RbZn(HSO3)2Cl in P2/c by ML-HSE06 hybrid DFT => ion-clamped dielectric constant 2.48
C5H4 in I-42m, neutral vacancy on the carbon sublattice (VC), C-rich by ML-r2SCAN meta-GGA => E_f 0.73 eV
Ba2Tc2Ni3O14 in P63cm by ML-r²SCAN+U => enthalpy of formation -1.67 eV per atom
MgNiSn2N in P1 by ML-r2SCAN meta-GGA => enthalpy of formation -0.23 eV per atom
Fr2ThSe3 in C2/m by ML-r²SCAN+rVV10 => shear modulus 13.0 GPa
NaSmTe2 in R-3m, H on Te's site, in the growth that favours it most by ML-r²SCAN+rVV10 with HSE06 band edges (remark: further charges may be stable) => ΔHf (EF = E_VBM + Eg/2) 1.55 eV
HfTiZn4 in F-43m by ML-r2SCAN meta-GGA => estimated VBM–CBM gap 0.00 eV
Ti2CSb2 in P-3m1 by ML-r2SCAN meta-GGA => bulk modulus 47.3 GPa